Properties predicted by machine learning for materials that may not exist (not first-principles results):

When Nd12Cd32Sb2Os14Au3 (Fm-3m) is calculated with ML-r2SCAN+rVV10, the bulk modulus B_0 is 102 GPa.